Values estimated by a neural network for possibly hypothetical materials:

ML-r2SCAN+U run on Fe₂PtF₈ in C2/m finished: electron effective mass = 5.2 m0
ML-r2SCAN run on AgNb5O13 in Cmcm finished: electron effective mass = 1.27 m0
ML-r2SCAN+rVV10 run on YBiOSe₂ in P4/nmm finished: electron effective mass = 0.168 m0
ML-r2SCAN+rVV10 run on NaCeTiS₄ in P2₁/m finished: electron effective mass = 5.0 m0
ML-r2SCAN+rVV10 run on Zn₃SeS₂ in Pmma finished: electron effective mass = 0.189 m0
ML-HSE06 with spin-orbit coupling where it matters, over all directions run on BaGa2GeTe5 in I-4 finished: electron effective mass = 0.35 m0
ML-r2SCAN run on MgGa₂Te₄ in I4̄ finished: electron effective mass = 0.46 m0
ML-r2SCAN run on Lu2Sn2O7 in Pnma finished: electron effective mass = 0.35 m0
ML-r2SCAN run on Mg₇Zn₇Si₄H₁₂O₂₈ in Fmmm finished: electron effective mass = 0.46 m0
ML-r2SCAN+rVV10 run on Ba₃LaInS₆ in R3̄c finished: electron effective mass = 0.64 m0
ML-r2SCAN run on Be3GaH9 in Cc finished: electron effective mass = 0.91 m0
ML-r2SCAN run on Pa₂S₄Se in R3̄m finished: electron effective mass = 5.7 m0
ML-r2SCAN run on MgLaSi2O6 in C2/c finished: electron effective mass = 3.0 m0
ML-r2SCAN run on BaCaYSbO6 in P63 finished: electron effective mass = 0.52 m0
ML-r2SCAN+rVV10 run on GdInBr₆ in C2 finished: electron effective mass = 1.62 m0
ML-r2SCAN+U run on CoRh2ZrO6 in R3 finished: electron effective mass = 2.13 m0
ML-r2SCAN+rVV10 run on LaSe₂ in P2₁/c finished: electron effective mass = 0.34 m0
ML-r2SCAN+rVV10 run on KNbOI₄ in C2 finished: electron effective mass = 1.54 m0
ML-r2SCAN run on Ca₂GaVO₆ in P2₁/c finished: electron effective mass = 2.40 m0
ML-r2SCAN+rVV10, without spin-orbit coupling, over all directions run on SrLaFe₆TeSe₉S₃ in P1̄ finished: electron effective mass = 3.7 m0
ML-r2SCAN+rVV10 run on C₈H₁₆CuIN₄S₂ in C2/c finished: electron effective mass = 3.7 m0
ML-r2SCAN+U run on Mn7Mo5S7O33 in P21/c finished: electron effective mass = 16.9 m0
ML-r2SCAN, without spin-orbit coupling, over all directions run on NaLiB₂N₂H₁₀ in P1̄ finished: electron effective mass = 1.05 m0
ML-r2SCAN+U run on PbFeC3O7(OH)2·H2O in P21/m finished: electron effective mass = 6.1 m0